Sr6IrPd [C2/m, no. 12] by ML-DFT (r2SCAN) → electron-phonon resistivity at 300 K 30.9 uOhm cm
LaIr2B2C [I4/mmm, no. 139], neutral carbon vacancy defect, C-rich by ML-DFT (r2SCAN) → E_form 0.29 eV